Values estimated by a neural network (not first-principles results).

With ML-r2SCAN, we obtain for MnIr₅Zn₂ in I4/mmm a shear wave velocity of 2.67 km s⁻¹.